Estimates for ideal, clean interfaces

estimated r2SCAN+rVV10 run on Ca(111) [Fm-3m] covered by YSi2(10-10) [P6/mmm] finished: W_sep = 1.8 J/m2
estimated r2SCAN+rVV10 run on TbMg(100) [Pm-3m] covered by VRh3(111) [Pm-3m] finished: W_sep = 3.5 J/m2
estimated r2SCAN+rVV10 run on TiB2(10-12) [P6/mmm] covered by NbAs(001) [I4_1md] finished: W_sep = 4.2 J/m2
estimated r2SCAN+rVV10 run on AlInAs2(100) [P-4m2] [zincblende (110)] covered by CdSnP2(110) [I-42d] finished: W_sep = 1.8 J/m2
estimated r2SCAN+rVV10 run on Al3Sc(111)–SnO2(100) interface (remark: this method failed a lab check: a work of adhesion's change between two substrates) finished: W_sep = 3.7 J/m2
estimated r2SCAN+rVV10 run on NdGa2(10-11) [P6/mmm] covered by PtSe2(0001) [P-3m1] finished: W_sep = 1.2 J/m2
estimated r2SCAN+rVV10 run on Co2FeAl(111) [Fm-3m] covered by AuZn(110) [Pm-3m] finished: W_sep = 3.3 J/m2
estimated r2SCAN+rVV10 run on Fd-3m NdMg2(111) on P21/c SrBiO3(011) (remark: this method failed a lab check: work of separation) finished: W_sep = 4.5 J/m2